compound  method  predicted first layer's gap [eV]
Hg0.625Mg0.375Te/CdSe0.125Te0.875 on MgTe(001)  ML-HSE06 + spin-orbit coupling  0.75